Rough figures, taken from calculations and perturbed at random

Q: What does approximate HSE06 give for a Li atom at an interstitial site beside a Ca_Hf substitution in baddeleyite-type HfO2 (remark: the host may rearrange around Ca_Hf(0))?
A: The charge-neutral pair binding energy is 4.27 eV.